Crystal & Symmetry & Case & Theory & Remark & Result \\
\hline
NiWO4 & P-421m & - & ML-r2SCAN+U & - & formation energy -1.9 eV/atom \\
BaNb₄O₆(001) [P4/mmm]/indium phosphide (110) [F4̄3m] interface & - & - & ML-r2SCAN+rVV10 with HSE06 band edges & this method failed a lab check & electron barrier 0.2 eV \\
monoclinic Cs₂Ga₂Te₅ & No. 15 & - & ML-r2SCAN and r2SCAN+rVV10 & - & electronic permittivity 6.3 \\
cubic Cs₂Rb₂CeUS₁₁ & No. 225 & - & ML-r2SCAN+rVV10 & - & mean electron effective mass 12 m_e \\
Pu6S5 & C2/m & (10-1) surface & ML-r2SCAN+rVV10 & - & surface energy 1.0 J/m2 \\
orthorhombic SrPd₄B & No. 62 & neutral palladium monovacancy, Pd-rich & ML-DFT-r2SCAN & - & formation energy 1.4 eV \\
tetragonal ZrV₂Al₄ & No. 139 & interchange of one V atom and one Zr atom, charge: 0 & ML-DFT-r2SCAN & - & energy to exchange two nearby atoms 1.9 eV \\
triclinic RaSr₂(O₂)₃ & No. 2 & - & ML-DFT-HSE06 & - & electronic permittivity 3.1 \\
orthorhombic Ca₃OS₂ & No. 71 & nitrogen atom occupying an oxygen lattice site, at the chemical potential limit most favorable to the defect & ML-r2SCAN with HSE06 band edges & further charges may be stable & formation energy with Fermi level in mid gap 0.9 eV \\
amorphous SiMgOxNy (Si:Mg = 78:22, O:N = 86:14) & - & - & ML-DFT-r2SCAN & a learned potential made the glass & formation energy -2.6 eV/atom \\
aluminum nitride/In₀.₁₂₅Al₀.₅Ga₀.₃₇₅N heterojunction, pseudomorphic on GaN(0001) & - & - & ML-HSE06+SOC & this method failed a lab check & electron barrier from the first layer into the second -1.2 eV \\
tetragonal V₂FeCuAs₂O₁₂ & No. 102 & - & ML-r2SCAN+U & - & predicted band gap 0.5 eV \\